Surrogate-model predictions

Crystal & Method & Remark & Ideal work of separation (W_sep) [J/m²] \\
\hline
Pt(111)/Mo2C(101) interface & surrogate r2SCAN+rVV10 & this method has passed no lab check, and failed one on pairs that react & 4.1 \\